Neural-network predictions for materials that may not exist (not simulated directly).

ML-DFT-r2SCAN run on monoclinic TaInGa3NiAg6 (space group C2/m) finished: compression modulus = 108 GPa
ML-r²SCAN+U run on trigonal strontium iron ruthenium oxide Sr3FeRu2O9 (space group P-3m1) finished: compression modulus = 178 GPa